{"compound": "Cs3La2LuSi2P2O15", "space_group": "P-3", "method": "ML-DFT-r2SCAN", "remark": "without LO-TO splitting", "highest phonon wavenumber at q = 0 (without LO–TO splitting) [cm⁻¹]": 1146}
{"compound": "(210)-oriented TaPdSi surface", "space_group": "Pnma", "method": "ML-r2SCAN+rVV10", "E_vac − EF [eV]": 4.76}
{"compound": "diamond(111) with a Pt3Si overlayer", "method": "ML-DFT-r2SCAN", "interfacial energy [J/m^2]": 3.28}
{"compound": "AlP(110) with a PtSn overlayer", "method": "ML-DFT-r2SCAN", "interfacial energy [J/m^2]": 0.87}